Within ML-r²SCAN, O4PTa (space group C2221) is found to have an electron density of states mass of 1.88 m_e.
Within ML-r²SCAN, ordered Na1.5Li0.5O (space group Pnma) is found to have an electron density of states mass of 0.43 m_e.
Al2Cs4Cu3P6Rb2Rh (space group Ibam) was studied in ML-r²SCAN+rVV10, where its electron density of states mass equals 1.85 m_e.
Dy2TeO6 (space group P42/mnm) was studied in ML-r²SCAN+U, where its electron density of states mass equals 0.58 m_e.
Within ML-r²SCAN+rVV10, HRbSeTl2 (space group P21/m) is found to have an electron density of states mass of 0.51 m_e.
Within ML-r²SCAN, Y3Gd5O12 (space group Pnma) is found to have an electron density of states mass of 0.65 m_e.
CrKO7V2 (space group P2/c) was studied in ML-r²SCAN+U, where its electron density of states mass equals 8.3 m_e.
Cu8Lu3O16 (space group P-4) was studied in ML-r²SCAN+U, where its electron density of states mass equals 3.0 m_e.
Within ML-r²SCAN+U, BiCrIn2O8 (space group P-1) is found to have an electron density of states mass of 1.34 m_e.
Within ML-r²SCAN+rVV10, Cd2Cl6Ru (space group Pnnm) is found to have an electron density of states mass of 1.57 m_e.
CuS2O6F2 (space group P-1) was studied in ML-r²SCAN+rVV10, where its electron density of states mass equals 17.7 m_e.
Li2TlCrF8 (space group P-1) was studied in ML-r²SCAN+U, where its electron density of states mass equals 0.96 m_e.
BaS4SbTl (space group P21/m) was studied in ML-r²SCAN+rVV10, where its electron density of states mass equals 1.11 m_e.
Y2NbAg7Se2S7 (space group P213) was studied in ML-r²SCAN, where its electron density of states mass equals 1.36 m_e.
Within ML-r²SCAN+rVV10, AsO10P3 (space group P-4m2) is found to have an electron density of states mass of 1.23 m_e.
Within ML-r²SCAN+U, ClH3O3Se2 (space group Cm) is found to have an electron density of states mass of 2.8 m_e.
Al8K3Na21P16 (space group Ibam) was studied in ML-r²SCAN, where its electron density of states mass equals 0.70 m_e.
AgBaBeF6Na (space group C2221) was studied in ML-r²SCAN, where its electron density of states mass equals 0.63 m_e.
Within ML-r²SCAN+rVV10, I4Li2Mg (space group I-4) is found to have an electron density of states mass of 0.38 m_e.
Within ML-r²SCAN+rVV10, C8H13ClN4O3 (space group C2) is found to have an electron density of states mass of 7.5 m_e.
Within ML-r²SCAN+U, Fe4O24W6Y3 (space group P-1) is found to have an electron density of states mass of 5.2 m_e.
O2Rb2STi (space group P212121) was studied in ML-r²SCAN, where its electron density of states mass equals 5.8 m_e.
K3Nd(AsO4)2 (space group R-3) was studied in ML-r²SCAN, where its electron density of states mass equals 0.49 m_e.
H4LiNa2Ni (space group Cmcm) was studied in ML-r²SCAN, where its electron density of states mass equals 1.80 m_e.